Estimated by a model fitted to DFT

formula  system  functional  migration barrier [eV]
bixbyite indium oxide  Siᵢ migration, neutral  estimated r²SCAN  1.53
polar orthorhombic hafnium oxide  migration of the Br_{O}–V_{O} pair, +1 charge state  ML-predicted r²SCAN  2.73